- monoclinic Sr2CuHfO6 (No. 12): ML-r2SCAN meta-GGA estimated E_gap with SO coupling 0.26 eV
- tetragonal NiMo2Pd2 (No. 139): ML-r2SCAN meta-GGA estimated E_gap with SO coupling 0.00 eV
- hexagonal Zr6Bi2Ge (No. 189): ML-r2SCAN meta-GGA estimated E_gap with SO coupling 0.00 eV
- orthorhombic CsCaCrF6 (No. 74): ML-r²SCAN+U estimated E_gap with SO coupling 3.51 eV
- GeSeS (C2): ML-HSEsol estimated E_gap with SO coupling 2.57 eV
- triclinic Ag8Be8Sn16BiSe31 (No. 1): ML-r²SCANh estimated E_gap with SO coupling 0.79 eV
- trigonal LiAs4Se6I (No. 162): ML-HSE06+D3 estimated E_gap with SO coupling 1.24 eV
- monoclinic Cu2Pd6Zn (No. 12): ML-r2SCAN meta-GGA estimated E_gap with SO coupling 0.00 eV